Estimated by a model fitted to DFT

[surrogate DFT-HSE06] 4H-SiC (P63mc, #186), (v(Si) + As(C)) complex: pair binding energy (As(C)^{1+} + v(Si)^{0} → (As(C)-v(Si))^{1+}, positive if bound) = 2.16 eV
[surrogate DFT-HSE06] A-type La2O3, (N(O) + Ge(La)) complex: pair binding energy (Ge(La)^{1+} + N(O)^{4+} → (Ge(La)-N(O))^{5+}, positive if bound) = 0.96 eV
[ML-estimated DFT-HSE06] monoclinic HfO2 (P21/c), P on O's site next to Zr on Hf's site (remark: shallow levels aren't counted): (3+/1+) level relative to the valence band maximum = 2.38 eV
[surrogate DFT-HSE06] tungstenite (WS2) (P63/mmc, #194), (Ca(W) + B(W)) complex: pair binding energy (B(W)^{1-} + Ca(W)^{2-} → (B(W)-Ca(W))^{3-}, positive if bound) = 0.05 eV